Q: What does ML-r2SCAN+rVV10 with HSE06 band edges give for Rh(001) on LaOBr(001) (matlockite structure)?
A: The Ec − EF at the interface is 1.69 eV.

Task: estimate the ML-r2SCAN+rVV10 with HSE06 band edges result for a Pb (111) coating on KCl (001).
Answer: Ec − EF at the interface 2.89 eV

Task: estimate the ML-r2SCAN+rVV10 with HSE06 band edges result for a TiN (001) coating on Nb2O5 (111).
Answer: Ec − EF at the interface 0.40 eV

Q: What does ML-r2SCAN+rVV10 with HSE06 band edges give for a Pt (111) coating on ZnTiO3 (0001)?
A: The Ec − EF at the interface is 2.93 eV.

Task: estimate the ML-r2SCAN+rVV10 with HSE06 band edges result for a Rh (001) coating on MgF2 (101).
Answer: Ec − EF at the interface 3.67 eV

Task: estimate the ML-r2SCAN+rVV10 with HSE06 band edges result for an AgMg (110) coating on YVO4 (110).
Answer: Ec − EF at the interface 0.29 eV

Q: What does ML-r2SCAN+rVV10 with HSE06 band edges give for a Bi (0001) coating on CaTiO3 (001)?
A: The Ec − EF at the interface is 0.67 eV.

Task: estimate the ML-r2SCAN+rVV10 with HSE06 band edges result for an Ir (001) coating on ZrO2-terminated BaZrO3 (001).
Answer: Ec − EF at the interface 2.20 eV

Task: estimate the ML-r2SCAN+rVV10 with HSE06 band edges result for a Co (0001) coating on MgO (110).
Answer: Ec − EF at the interface 3.01 eV

Q: What does ML-r2SCAN+rVV10 with HSE06 band edges give for Nb(110) on ZnGa2O4(001) (spinel structure)?
A: The Ec − EF at the interface is 0.34 eV.

Task: estimate the ML-r2SCAN+rVV10 with HSE06 band edges result for a Cd (0001) coating on Mg2SiO4 (100).
Answer: Ec − EF at the interface 3.17 eV

Task: estimate the ML-r2SCAN+rVV10 with HSE06 band edges result for Cr(110) on LaOCl(001) (matlockite structure).
Answer: Ec − EF at the interface 1.39 eV

Q: What does ML-r2SCAN+rVV10 with HSE06 band edges give for Ru(0001) on Ta3N5(011) (pseudobrookite structure)?
A: The Ec − EF at the interface is 0.35 eV.

Q: What does ML-r2SCAN+rVV10 with HSE06 band edges give for a Ta (110) coating on SrF2 (111)?
A: The Ec − EF at the interface is 2.54 eV.

Q: What does ML-r2SCAN+rVV10 with HSE06 band edges give for TiAl(101) on SiO2(101) (α-cristobalite structure)?
A: The Ec − EF at the interface is 3.28 eV.

Q: What does ML-r2SCAN+rVV10 with HSE06 band edges give for a CuPd (110) coating on LaAlO3 (10−14)?
A: The Ec − EF at the interface is 1.97 eV.